Please note that all values here are machine-learned estimates of the indicated method's results, not actual calculations or measurements. Some random noise has been added.

The entry for Te at a site normally held by O and P at a site normally held by O side by side in α-quartz SiO2 records the surrogate HSE06 binding energy (neutral pair relative to its separate neutral parts, positive if bound) as 0.57 eV.
For reference, the surrogate HSE06 binding energy (neutral pair relative to its separate neutral parts, positive if bound) for a defect pair in ZrSiO4 (I41/amd) with Sc substituting for Si next to an extra Na atom between lattice sites is 5.30 eV.
With surrogate HSE06, the neutral binding energy (referenced to the two isolated neutral defects, positive if pairing is favoured) for the H-on-O substitution in the first coordination shell of vanadium substituting for Cu in Cu2O is 0.86 eV.
Going by surrogate HSE06, the neutral-state binding energy for Au at a site normally held by Zn and substitutional Mn on the Zn site in adjacent positions in the InGaZnO4 lattice should be about 2.44 eV.
The surrogate HSE06 data give the pair binding strength (energy by which the neutral pair lies below its separate neutral constituents) for a pair of adjacent defects in monolayer MoSe2 comprising an adsorbed Co atom and the Hf-on-Mo substitution as about 1.7 eV.
The table lists the surrogate HSE06 binding energy (energy released when two neutral defects form a neutral pair) for Zn at an interstitial site and interstitial Ag on neighbouring sites in SiO2 (P3221) as 0.2 eV.
Turning to a defect pair in fluorite CaF2 with Cd at a site normally held by Ca next to the P_Ca substitutional defect, the surrogate HSE06 binding energy (separated minus paired, all defects neutral) amounts to 1.3 eV.
This section concerns Cr on the Be sublattice directly beside the Nb interstitial in BeO (P63mc) (remark: all defects neutral), whose pairwise binding energy in surrogate HSE06 is about 3.2 eV.
Surrogate HSE06 predicts the pair dissociation energy (energy needed to split the neutral pair into isolated neutral defects) for the 1NN complex of the Pd-on-Si substitution with substitutional Bi on the O site in SiO2 to be about 5.4 eV.
The binding energy (cost of moving the two defects far apart, all species neutral) that surrogate HSE06 assigns to Si at a site normally held by O in the first coordination shell of an empty Sn lattice site in SnO (P4/nmm) is 2.5 eV.
The table lists the surrogate HSE06 association energy (energy released on pairing, with all species neutral) for an interstitial Li atom in the first coordination shell of an empty B lattice site in cubic BN as 8.6 eV.
When a defect pair in litharge-type SnO with interstitial Li next to substitutional Mo on the Sn site is treated with surrogate HSE06, the neutral-pair binding energy is 1.2 eV.
